Estimates from a network trained on simulations for known or invented materials (not simulated directly)

We ran ML-r2SCAN with HSE06 band edges on a S vacancy defect in rhombohedral Cu6Zn3Ge4S12 (R3) (in the growth that favours it most) (remark: further charges may be stable) and found that its formation energy (EF = Eg/2) is 1.6 eV. We ran ML-r2SCAN+rVV10 on Rb3Tl3PbF8 (Cc) and found that its effective mass of electrons is 0.9 m₀. When P63/mmc Cr2AlC(0001) on Pm-3m RbCaF3(100) is calculated with ML-r2SCAN+rVV10 (remark: this method failed a lab check), the work of separation (WoS) is 0.7 J m⁻². When orthorhombic Y2RhIn3 (Pmm2) is calculated with ML-r²SCAN, the Drude plasma energy ħΩ_p is 4.0 eV. When tetragonal Ca2GeOs2O10 (P-4) is calculated with ML-HSE, the estimated energy band gap is 1.5 eV. We ran ML-r²SCAN on tetragonal AcAl3Ga21B7O48 (P422) and found that its ion-clamped dielectric constant (r²SCAN) is 3.6. We ran ML-r²SCAN on rhombohedral Y12Sn3Sb3Pt2N (R3) and found that its Drude plasma energy ħΩ_p is 1.3 eV. We ran ML-HSE on Hg3Te2Cl2 (I213) and found that its electronic part of the relative permittivity (εel) is 6.2. When a S vacancy defect in tetragonal Sc2Ag2S2TeSe (P4mm) is calculated with ML-HSE (remark: further charges may be stable), the ε(+/0) − Ev is 0.5 eV. When Tl3FeI5 (Ibam) is calculated with ML-r2SCAN+U+rVV10, the heat of formation is -0.6 eV/atom. When the (100) monoclinic MgNiSe2 surface (C2/m) (from the bulk band edges) is calculated with ML-r2SCAN+U, the IP is 5.4 eV. When a dilute Nb solute in body-centered cubic Ba is calculated with ML-r²SCAN, the E_sol relative to the pure solute element is 1.8 eV.